The room-temperature ML-estimated Debye temperature in AlIn2Ag3Te6 is 180 K.

YMn1.9Fe0.5Zn13.56Al6.04 features an ML-estimated Debye temperature θ_D of 450 K.

In what follows, the ML-estimated Debye temperature of Y2Zr2Mn4Sb4O21 is taken as 561 K.

CTaTiVZr — ML-estimated Debye temperature: 339 K

Furthermore, Ge2Re (space group No. 140) exhibits an ML-estimated Debye temperature of 418 K.

Re: ML-estimated Debye temperature of La2SiNi9
It's 353 K.

Typical value at room temperature, ML-estimated Debye temperature of GdMn2Pt3: 180 kelvin

TaNiAu2 (No. 62) datasheet
ML-estimated Debye temperature (typ.): 244 K